* amorphous Si₂₂.₅Ta₈.₆La₄.₆O₄₆.₃N₁₈: an ML model of a learned potential density (d) 4.50 g/cm^3
* O in Pd at 650 K: ML-r2SCAN meta-GGA Gibbs free energy of grain boundary segregation -0.54 eV
* Al3InN (Cmcm), neutral N vacancy, N-rich: ML-r2SCAN meta-GGA ΔEf 3.20 eV
* scandium titanium oxide Sc₂TiO₅ (Pnma, orthorhombic): ML-r2SCAN and HSE06 static dielectric constant κ 25.5
* BaCuZn (F-43m): ML-HSE06 hybrid DFT predicted band gap Eg 0.00 eV
* Zn (0001) contact to monolayer PtTe₂: ML-r2SCAN+rVV10 energy per unit area to separate the interface into unrelaxed slabs 0.58 J/m2
* yttrium tungsten silver carbide Y₂WAgC (P4/mmm, tetragonal): ML-r2SCAN meta-GGA intraband plasma frequency 3.93 eV
* C₉H₁₄Br₂O₂ (P1̄, triclinic): ML-r2SCAN+U shear modulus 5.0 GPa
* intermetallic Cr₉Ir₂Pt (P4/mmm, tetragonal): ML-r2SCAN meta-GGA predicted band gap Eg 0.00 eV
* magnesium rhenium carbide Mg₃₁ReC₄₈ (Cm, monoclinic): ML-r2SCAN meta-GGA predicted band gap Eg 0.54 eV
* amorphous indium-silicon (13 at.% In and 87 at.% Si): ML-r2SCAN+rVV10 (remark: a learned potential made the glass) mass per unit volume 3.94 g/cm^3
* KAt (Fm-3m): ML-r2SCAN+rVV10 mh 1.84 m_0
* cesium vanadium sulfide Cs₄VS₄ (P4₂/nmc, tetragonal): ML-r2SCAN meta-GGA static dielectric constant κ 8.3
* Gd₂Ti₂O₇ (110) contacted by Cu (111): ML-r2SCAN+rVV10 with HSE06 band edges (remark: this method failed a lab check; 4f levels left out) electron injection barrier 0.99 eV
* (213̄0)-oriented intermetallic IrIn₂ surface (P6₃/mmc, hexagonal): ML-r2SCAN meta-GGA specific surface energy 1.01 J/m2
* C solute in Co at 850 K: ML-r2SCAN meta-GGA Gibbs free energy of grain boundary segregation -0.65 eV